{"compound": "Pb3(BO3)2", "space_group": "P-1", "method": "ML-r²SCAN shifted to the HSE06 gap", "Abbe number": 20.9}